{"formula": "a-ZrO2–HfO2–Y2O3 (49.5 mol% ZrO2, 40.7 mol% HfO2, 9.9 mol% Y2O3)", "xc": "ML-r²SCAN with HSE06's shift", "remark": "a learned potential made the glass; this method failed a lab check", "estimated Tauc gap [eV]": 5.2}
{"formula": "a-SiO2-TiO2-HfO2 (molar ratio 45:42:13)", "xc": "ML-r²SCAN with HSE06's shift", "remark": "a learned potential made the glass; this method failed a lab check", "estimated Tauc gap [eV]": 4.5}
{"formula": "amorphous Si67Fe24Hf9 oxide", "xc": "ML-r²SCAN with HSE06's shift", "remark": "a learned potential made the glass; this method failed a lab check", "estimated Tauc gap [eV]": 4.9}
{"formula": "a-TiO2–GeO2–Nb2O5 (68.5 mol% TiO2, 21 mol% GeO2, 10.5 mol% Nb2O5)", "xc": "ML-r²SCAN with HSE06's shift", "remark": "a learned potential made the glass; this method failed a lab check", "estimated Tauc gap [eV]": 4.1}
{"formula": "a-Zr0.64Si0.36O1.5N0.33", "xc": "ML-r²SCAN with HSE06's shift", "remark": "a learned potential made the glass; this method failed a lab check", "estimated Tauc gap [eV]": 4.1}
{"formula": "amorphous Ta70Ca18Y12 oxide", "xc": "ML-r²SCAN with HSE06's shift", "remark": "a learned potential made the glass; this method failed a lab check", "estimated Tauc gap [eV]": 4.8}
{"formula": "a-HfO2–MgO–La2O3 (76.4 mol% HfO2, 18.8 mol% MgO, 4.7 mol% La2O3)", "xc": "ML-r²SCAN with HSE06's shift", "remark": "a learned potential made the glass; this method failed a lab check", "estimated Tauc gap [eV]": 5.6}
{"formula": "a-SiO2–La2O3–PbO (57.9 mol% SiO2, 25.8 mol% La2O3, 16.4 mol% PbO)", "xc": "ML-r²SCAN with HSE06's shift", "remark": "a learned potential made the glass; this method failed a lab check", "estimated Tauc gap [eV]": 4.7}
{"formula": "a-B2O3–ZnO–MgO (30.7 mol% B2O3, 40.5 mol% ZnO, 28.8 mol% MgO)", "xc": "ML-r²SCAN with HSE06's shift", "remark": "a learned potential made the glass; this method failed a lab check", "estimated Tauc gap [eV]": 4.6}
{"formula": "a-Ge40As16S44 (at.%)", "xc": "ML-r²SCAN with HSE06's shift", "remark": "a learned potential made the glass; this method failed a lab check", "estimated Tauc gap [eV]": 1.1}
{"formula": "Y72As28 amorphous alloy (at.%)", "xc": "ML-r²SCAN with HSE06's shift", "remark": "a learned potential made the glass; this method failed a lab check", "estimated Tauc gap [eV]": 2.5}
{"formula": "amorphous Hf35Nb32Si22Co11 oxide", "xc": "ML-r²SCAN with HSE06's shift", "remark": "a learned potential made the glass; this method failed a lab check", "estimated Tauc gap [eV]": 4.4}